Rough figures, taken from calculations and perturbed at random

When a defect pair of a C dopant on a N site and an interstitial H atom in wurtzite aluminum nitride is calculated with approximate HSE06, the binding energy (positive if they attract) (Fermi level at the conduction band's bottom) is -0.1 eV. When S on N's site next to a vacancy of N in BN in F-43m is calculated with approximate HSE06 (remark: S_N–v_N(-2) can rearrange into a lower defect; S_N–v_N(-2) has rearranged away from the named sites; S_N–v_N can rearrange into a lower defect; v_N can rearrange into a lower defect), the binding energy (positive if they attract) (S_N(+1) + v_N(-1) + 2 e⁻ → S_N–v_N(-2)) is 3.99 eV. We ran approximate HSE06 on F on O's site next to La on Zr's site in monoclinic ZrO2 in P21/c (remark: the host may rearrange around F_O–La_Zr(+2)) and found that its transition level above valence band (+2/+1) is 0.36 eV. When a defect pair of a C dopant on an O site and a Zr dopant on a Si site in α-quartz silica is calculated with approximate HSE06 (remark: C_O–Zr_Si(+3) has rearranged away from the named sites; C_O–Zr_Si(+3) may not be converged; C_O–Zr_Si(+2) may not be converged), the transition level above valence band (+3/+2) is 1.36 eV. When a defect pair of a Ga dopant on a Ge site and a Si dopant on a Ge site in rutile germanium dioxide is calculated with approximate HSE06, the binding energy (positive if they attract) (Fermi level at the conduction band's bottom) is 0.03 eV. We ran approximate r²SCAN on N_i migration in fcc nickel and found that its migration barrier (in all three dimensions) is 1.33 eV. We ran approximate HSE06 on a defect pair of a Mg dopant on a Zn site and a Sn dopant on a Ga site in IGZO in P2/m (ordered arrangement of the alloy atoms) and found that its binding energy (positive if they attract) (Fermi level at mid-gap) is 0 eV. When a defect pair of a Nb dopant on a Mo site and a Mo-site vacancy in molybdenite (molybdenum disulfide) in P6_3/mmc is calculated with approximate HSE06 (remark: Nb_Mo–v_Mo(-3) may not be converged), the binding energy (positive if they attract) (Nb_Mo(-1) + v_Mo(-2) → Nb_Mo–v_Mo(-3)) is -0.24 eV.